These calculated values have been blurred a little, so none is exact.

The table lists the approximate r²SCAN energy barrier for three-dimensional migration for titanium hopping between interstitial positions in cubic zinc sulfide (F-43m, zinc-blende, doubly positive, unpaired electrons: 2) as 1.20 eV.
We report the approximate r2SCAN with HSE06 band edges hole Schottky barrier for a-Al2O3 with a crystalline NbZrN2 metal gate (remark: a learned potential made the glass; doubtful) as 5.28 eV.
The predicted pairing energy (isolated defects minus complex) for v_{Hf}^2- + v_{O}^2+ → (v_{Hf}-v_{O})^0 for a pair made of a missing oxygen atom and a missing hafnium atom in monoclinic ordered Hf0.5Zr0.5O2 (Pc, alloy with ordered site occupancy) (remark: the host may rearrange around v_Hf–v_O(0); v_Hf can rearrange into a lower defect), using approximate PBE0, is about 1.6 eV.
Density functional theory with approximate r²SCAN puts the energy barrier for three-dimensional migration for bromine hopping between interstitial positions in cubic magnesium oxide (Fm-3m, rock-salt, singly positive) (remark: The lowest form's or the saddle's largest moves, in the smaller cell and then in HSE06, add up to over 0.8 Å, so HSE06's value is less sure) at 2.11 eV.
Property: rigid work of separation; system: 1L WSSe (Se side down) supported on ZrSiTe; approximate r2SCAN+rVV10 value: about 0.34 J/m².
Density functional theory with approximate HSE06 puts the (−/2−) charge transition level below the CBM for a pair made of a fluorine atom occupying an oxygen lattice site and a calcium atom occupying a hafnium lattice site in monoclinic hafnium oxide (remark: at or just beyond a band edge in HSE06) at about 0.33 eV.
In the case of the AlSb/InxGa1−xAs (x = 0.6875) heterojunction, coherently strained to (001)-oriented AlP0.3125Sb0.6875, the barrier height for electrons going from the first layer to the second layer from approximate HSE06 + SOC is -0.93 eV.
